Surrogate-model predictions

estimated r2SCAN gives vacancy-mediated Zr diffusion in SiC (F-43m) (3C, on Si's site, paired with a vacancy of Si, charge -1) an energy barrier for diffusion (excluding formation) of 4.1 eV.